| crystal | symmetry | system | method | remark | result |
|---|---|---|---|---|---|
| GdMoO6Sr2 | P21/c | - | ML-r²SCAN+U | - | hole effective mass 4.4 m0 |
| H2MnO7S2 | C2/c | - | ML-r²SCAN+U | - | hole effective mass 10.9 m0 |
| CaTc on amorphous ZrO2 | - | - | ML-r2SCAN | a learned potential made the glass; this method failed a lab check | effective work function 3.56 eV |
| O5Sc2Sr2 | Pnna | strontium on the scandium site (SrSc), at the chemical potential limit most favorable to the defect | ML-r²SCAN with HSE06 band edges | further charges may be stable | defect formation energy at mid-gap 0.56 eV |
| NiTaF7 | P21/m | W on Ta's site | ML-r²SCAN with HSE06 band edges | further charges may be stable | acceptor ionization energy (0/-) 5.50 eV |
| ordered Al0.5In1.5ZnTe2Se2 | C2 | - | ML-r²SCAN+rVV10 | - | hole effective mass 0.59 m0 |
| Mg2MnNiO8P2 | Pmc21 | - | ML-r²SCAN+U | without LO-TO splitting | top zone-centre optical mode 1092 cm⁻¹ |
| MoP(10-10) [P-6m2]/Al6Ge5(11-20) [R-3c] junction | - | - | ML-r²SCAN+rVV10 | this method failed a lab check | ideal work of separation 2.06 J/m2 |
| C2Ca6N4ThY8 | Cm | - | ML-r2SCAN | - | estimated bandgap energy 0.00 eV |
| AgTe3 | Im-3m | - | ML-r²SCAN+rVV10 | - | elastic shear modulus 22.1 GPa |
| Be4GaPSe4 | Cmc21 | (110) surface | ML-r2SCAN | - | E_vac − E_VBM 6.04 eV |
| CaSiO3 | C2/c | N on O's site | ML-r²SCAN with HSE06 band edges | further charges may be stable | acceptor ionization energy (0/-) 2.28 eV |
| ordered Zr0.5Ti0.5NiO3 | C2/m | - | ML-r²SCAN+U | - | K_0 180 GPa |
| ordered Ti2In0.5Al0.5N | P-3m1 | - | ML-r2SCAN | - | formation energy from the elements -1.22 eV per atom |
| Cu4LaZn8 | I4/mmm | (110) surface | ML-r2SCAN | - | E_vac − E_F 3.87 eV |
| Ca9La3In2Rh4 | Imm2 | - | ML-r2SCAN | - | electron-phonon resistivity at 300 K 109 μΩ-cm |